Calculated results with some random noise added

When the Si(Y)–V(O) pair in cubic Y2O3 [Ia-3] is calculated with approximate HSE06 hybrid DFT, the binding energy (Fermi level at the host's own trapped hole's level, positive means attraction) is 0.13 eV.